Estimates for ideal, clean interfaces

- magnesium chloride (0001)/terbium vanadate (100): ML-predicted r²SCAN+rVV10 work per unit area to separate the interface into two free surfaces 0.3 J/m^2
- iron(110) on top of molybdenum diboride (01−12): ML-predicted r²SCAN+rVV10 (remark: this method has passed no lab check, and failed one on pairs that react) reversible work per unit area to separate the interface into two free surfaces 4.1 J/m^2
- VIr3(110)/VTc(110): ML-predicted r²SCAN+rVV10 work per unit area to separate the interface into two free surfaces 5.6 J/m^2
- 4H SiC(11-20) on Pmc21 AlInN2(010) [wurtzite (10-10)]: ML-predicted r²SCAN+rVV10 work per unit area to separate the interface into two free surfaces 2.7 J/m^2
- copper(111)/Ni3Ge(100): ML-predicted r²SCAN+rVV10 work per unit area to separate the interface into two free surfaces 4.3 J/m^2
- Nb3S4(11-20)/silicon ditelluride (0001): ML-predicted r²SCAN+rVV10 work per unit area to separate the interface into two free surfaces 0.6 J/m^2
- Cr5B3(101)/Ta2Ni(101): ML-predicted r²SCAN+rVV10 work per unit area to separate the interface into two free surfaces 5.8 J/m^2
- niobium disilicide (10-10)/scandium trialuminide (110): ML-predicted r²SCAN+rVV10 work per unit area to separate the interface into two free surfaces 3 J/m^2
- magnesium diboride (10-11)/zirconium monotelluride (10-10): ML-predicted r²SCAN+rVV10 work per unit area to separate the interface into two free surfaces 0.7 J/m^2
- aluminum diboride (10-11)/AuSn(10-10): ML-predicted r²SCAN+rVV10 work per unit area to separate the interface into two free surfaces 1.3 J/m^2
- Al(001) on N-ended TaN(10−12) (tungsten carbide structure): ML-predicted r²SCAN+rVV10 (remark: this method has passed no lab check, and failed one on pairs that react) reversible work per unit area to separate the interface into two free surfaces 2.6 J/m^2
- iridium(100)/NaTmS2(10-14): ML-predicted r²SCAN+rVV10 (remark: this method failed a lab check: work of separation) work per unit area to separate the interface into two free surfaces 2.2 J/m^2
- nickel(111)/magnesium bromide (0001): ML-predicted r²SCAN+rVV10 (remark: this method failed a lab check: work of separation) work per unit area to separate the interface into two free surfaces 0.4 J/m^2
- niobium tetratelluride (100)/Mo3Al2C(110): ML-predicted r²SCAN+rVV10 work per unit area to separate the interface into two free surfaces 1.5 J/m^2
- Pnma LaGaO3(110) on F-43m ZnS(110): ML-predicted r²SCAN+rVV10 work per unit area to separate the interface into two free surfaces 0.8 J/m^2
- CoAl(110) on N-ended TaN(10−12) (tungsten carbide structure): ML-predicted r²SCAN+rVV10 (remark: this method has passed no lab check, and failed one on pairs that react) reversible work per unit area to separate the interface into two free surfaces 2.4 J/m^2
- Pm-3m YAg(110) on P-31m PbSb2O6(10-12): ML-predicted r²SCAN+rVV10 (remark: this method failed a lab check: work of separation) work per unit area to separate the interface into two free surfaces 4 J/m^2
- La3TaO7(001)/strontium metatantalate (100): ML-predicted r²SCAN+rVV10 work per unit area to separate the interface into two free surfaces 1.4 J/m^2
- molybdenum disilicide (101)/NaScO2(0001): ML-predicted r²SCAN+rVV10 (remark: this method failed a lab check: work of separation) work per unit area to separate the interface into two free surfaces 0.7 J/m^2
- Fm-3m YP(100) on Cmcm VB(010): ML-predicted r²SCAN+rVV10 work per unit area to separate the interface into two free surfaces 2.4 J/m^2
- Fm-3m LiI(110) on R-3m TlSbTe2(01-12): ML-predicted r²SCAN+rVV10 work per unit area to separate the interface into two free surfaces 0.3 J/m^2
- ErMg(111)/SrAgP(0001): ML-predicted r²SCAN+rVV10 (remark: this method failed a lab check: work of separation) work per unit area to separate the interface into two free surfaces 2.2 J/m^2
- Ti(0001) on CdF2(111) (fluorite structure): ML-predicted r²SCAN+rVV10 (remark: this method failed a lab check: a work of adhesion's change between two substrates) reversible work per unit area to separate the interface into two free surfaces 3.2 J/m^2
- R-3c NdAlO3(10-14) on Pbcn Rh2O3(010): ML-predicted r²SCAN+rVV10 work per unit area to separate the interface into two free surfaces 2.6 J/m^2
- magnesium bromide (0001)/zinc metatitanate (0001): ML-predicted r²SCAN+rVV10 work per unit area to separate the interface into two free surfaces 0.3 J/m^2
- indium fluoride (10-14)/Mg3Nb6O11(11-20): ML-predicted r²SCAN+rVV10 work per unit area to separate the interface into two free surfaces 2.4 J/m^2
- Cmcm NiB(010) on Pm-3m NbO(110): ML-predicted r²SCAN+rVV10 work per unit area to separate the interface into two free surfaces 1.6 J/m^2
- nickel(001) on top of aluminum fluoride (10−10): ML-predicted r²SCAN+rVV10 (remark: this method failed a lab check: a work of adhesion's change between two substrates) reversible work per unit area to separate the interface into two free surfaces 0.3 J/m^2
- molybdenum(111)/Ag2BaSnS4(010): ML-predicted r²SCAN+rVV10 (remark: this method failed a lab check: work of separation) work per unit area to separate the interface into two free surfaces 2.4 J/m^2
- tantalum digermanide (0001)/vanadium(100): ML-predicted r²SCAN+rVV10 work per unit area to separate the interface into two free surfaces 4 J/m^2
- dicobalt boride (101)/tantalum carbide (100): ML-predicted r²SCAN+rVV10 work per unit area to separate the interface into two free surfaces 3.5 J/m^2
- Pn-3m Ag2O(100) on Pm-3m CsPbF3(110): ML-predicted r²SCAN+rVV10 work per unit area to separate the interface into two free surfaces 0.8 J/m^2